| Formula | Space group | System | Method | Ionization potential (IP) [eV] |
|---|---|---|---|---|
| ordered Sr3Sb0.5As1.5(111) surface | Ia-3 | - | ML-r2SCAN+rVV10 | 2.99 |
| Cr3RbO5(101) surface | Pnma | - | ML-r2SCAN+rVV10 | 2.69 |
| CaLi2O2(201) surface | C2/c | - | ML-DFT (r2SCAN) | 3.97 |
| Sr3PN(010) surface | Pnma | - | ML-r2SCAN+rVV10 | 2.51 |
| BiAgS(100) surface | Pnma | - | ML-DFT (r2SCAN) | 4.63 |
| Mg4Te3Se | I-42m | (110) surface | ML-r2SCAN+rVV10 | 6.17 |
| HfNiO3(100) surface | Pnma | - | ML-DFT (r2SCAN) | 5.87 |
| Zn2CdCa2S5(001) surface | I-4m2 | - | ML-DFT (r2SCAN) | 6.11 |
| PtBaO3(0001) surface | P63/mmc | - | ML-DFT (r2SCAN) | 3.78 |
| GePS(121) surface | Pnna | - | ML-r2SCAN+rVV10 | 5.91 |
| Sb2CNH3F14(001) surface | P21/m | - | ML-r2SCAN+rVV10 | 10.24 |
| LaCa2NaH8(103) surface | I4/mmm | - | ML-DFT (r2SCAN) | 4.86 |
| LiBr | Fm-3m | (211) surface | ML-r2SCAN+rVV10 | 7.01 |
| SnGe2I6(001) surface | C2/m | - | ML-r2SCAN+rVV10 | 5.85 |
| PdTlF5(100) surface | P212121 | - | ML-DFT (r2SCAN) | 7.79 |
| CrCuP2Se6(130) surface | C2/c | - | ML-r2SCAN+rVV10 | 5.44 |
| InCHF2(111) surface | Cmcm | - | ML-r2SCAN+rVV10 | 5.85 |
| Na4Nb2SbAsO12 | C2 | (100) surface | ML-DFT (r2SCAN) | 5.36 |
| LuPb4Sb3O13(01-18) surface | R3m | - | ML-DFT (r2SCAN) | 5.49 |
| CdMg2O3(0001) surface | P-3m1 | - | ML-DFT (r2SCAN) | 4.94 |
| Mg6EuBa2As6(321) surface | I-43m | - | ML-r2SCAN+rVV10 | 2.53 |
| SiH3F(010) surface | P21/c | - | ML-r2SCAN+rVV10 | 7.87 |
| Zn7GeV16O48(001) surface | P-1 | - | ML-DFT (r2SCAN) | 6.61 |
| YNb9In3Ga3N22 | P-1 | (101) surface | ML-DFT (r2SCAN) | 5.40 |
| MnHf7O16 | P1 | (110) surface | ML-DFT (r2SCAN) | 6.28 |
| Rh5Al3Cd2Zn2Se16(001) surface | P2/m | - | ML-DFT (r2SCAN) | 5.34 |
| Ta3Y8PbO21(30-2) surface | C2 | - | ML-DFT (r2SCAN) | 5.57 |
| Li3Fe4AgSe4O16 | P-1 | (100) surface | ML-r2SCAN+U | 5.69 |
| Ag2CuO(SeO3) | P-1 | (010) surface | ML-r2SCAN+rVV10 | 5.57 |
| CaPbF4 | P21/c | (11-1) surface | ML-DFT (r2SCAN) | 7.16 |
| AuLi2O4(010) surface | C2/c | - | ML-r2SCAN+U+rVV10 | 6.38 |
| W2HgSe2S2(0001) surface | P63/mmc | - | ML-r2SCAN+rVV10 | 5.36 |